Rough figures, taken from calculations and perturbed at random.

For N on C's site next to interstitial H in 3C-SiC (F-43m), the E_bind for neutral pair from neutral constituents (positive = bound) at the approximate HSE level of theory is 1.8 eV.
Applied to indium at the gallium position adjacent to magnesium at the gallium position in zinc-blende GaAs, approximate HSE gives the E_bind for neutral pair from neutral constituents (positive = bound) as 0.5 eV.
If approximate HSE is used for beryllium at the gallium position adjacent to hafnium at the gallium position in β-Ga2O3 (C2/m), the resulting E_bind for Be_Ga[-] + Hf_Ga[+] ⇌ (Be_Ga–Hf_Ga)[0] (positive = bound) is 0.88 eV.
In the approximate r2SCAN+rVV10 description of Sr3Sn2O7(100) [Cmcm] covered by SrZrO3(100) [Pm-3m], the work of separation per unit area is 2.9 J/m^2.
The migration energy along [0 1 0] that approximate r²SCAN assigns to vacancy-assisted diffusion of substitutional magnesium on aluminum sites in Al2O3 (C2/m, θ-phase, -4 charge state) is about 3.02 eV.
In the approximate HSE description of gallium at the aluminum position adjacent to silicon at the aluminum position in α-Al2O3 (R-3c), the metastable (-/2-) charge transition level below the CBM is about 0.5 eV.
For the E_v(HfS2) - E_v(ZrSSe) for ZrSSe on HfS2 (remark: this method failed a lab check: barrier for holes), the approximate r2SCAN+rVV10 with HSE06 band edges value is about -0.57 eV.
If you need the solute-vacancy binding energy (positive = attractive) for Re migration by the vacancy mechanism in Al (Fm-3m, fcc, on Al's site, paired with a vacancy of Al) (remark: The lowest form has the vacancy as far from the guest as the definition allows, so they may repel, and be kept together only by the definition), approximate r²SCAN gives 0.0 eV.
Using approximate r2SCAN+rVV10 with HSE06 band edges, we find that the E_c(WTe2) - E_c(WSeS) for 1L-WTe2/1L-WSeS is 0.76 eV.
For reference, the approximate r²SCAN work of adhesion W_ad for rigid separation for crystalline Ta3AlN4 on amorphous HfO2 with 4.5 O/nm² between them (remark: a learned potential made the glass) is 5.61 J/m^2.
Within approximate r2SCAN+rVV10 with HSE06 band edges, the E_c(BiITe) - E_c(ZrSSe) for 1L-BiITe/1L-ZrSSe comes to about 0.16 eV.
